Estimated by a model fitted to DFT

crystal  symmetry  case  method  migration barrier [eV]
La2O3  P-3m1  Nb migration by the interstitial mechanism, hexagonal, charge +3  surrogate HSE06  1.74
silicon carbide  F$\bar{4}$3m  migration of the As interstitial, 3C, +2 charge state  ML-predicted r2SCAN  2.8
aluminum nitride  P6$_3$mc  migration of the C interstitial, wurtzite, neutral  surrogate HSE06  1.78
zirconia  P2$_1$/c  migration of the Ru interstitial, monoclinic, neutral  estimated r2SCAN  2.55
zinc sulfide  F$\bar{4}$3m  migration of the W interstitial, zinc-blende, +1 charge state  ML-r2SCAN  1.04
germanium dioxide  P4$_2$/mnm  migration of the Al interstitial, rutile, +1 charge state  ML-predicted HSE06  1.26
ZrSiO4  I41/amd  Pt migration by the interstitial mechanism, zircon-type, charge +1  ML-predicted r2SCAN  0.69
ZrN  Fm-3m  S migration by the vacancy mechanism, rock-salt, on N's site, paired with a vacancy of N  surrogate r2SCAN  3.91